Estimates for ideal, clean interfaces

Q: What does surrogate r2SCAN+rVV10 give for the tetragonal WSi₂ (001)/cubic Rb₂O (110) interface (remark: this method failed a lab check: work of separation)?
A: The work of separation is 1.75 J m-2.

Task: estimate the surrogate r2SCAN+rVV10 result for the cubic NbO (110)/rhombohedral KHoS₂ (101̄4) interface (remark: this method failed a lab check: work of separation).
Answer: work of separation 1.33 J m-2

Q: What does surrogate r2SCAN+rVV10 give for the fcc Cu (110)/β-W (100) interface?
A: The work of separation is 4.48 J m-2.

Q: What does surrogate r2SCAN+rVV10 give for the cubic LuRh₂ (110)/cubic CoSi (110) interface?
A: The work of separation is 4.15 J m-2.